{"formula": "Ni2V2Ta2C3N3", "sg": "P-3m1", "case": "neutral vacancy on the Ta sublattice (v_Ta), tantalum chemical potential at its upper limit", "xc": "ML-r2SCAN", "energy of formation [eV]": 3.94}